Properties predicted by machine learning for materials that may not exist (not simulated directly).

We ran ML-r²SCAN on Au1 Ba1 Ga2 Sn1 in Imm2 and found that its formation energy per atom is -0.56 eV atom⁻¹.
When Al1 Co1 O4 Zn1 in P4_122 is calculated with ML-r²SCAN+U, the formation energy per atom is -2.19 eV atom⁻¹.
When ScPb6As7 in R-3 is calculated with ML-r²SCAN, the formation energy per atom is -0.16 eV atom⁻¹.
We ran ML-r²SCAN on ordered Mg0.25Zn0.75Au in Im-3m and found that its formation energy per atom is -0.31 eV atom⁻¹.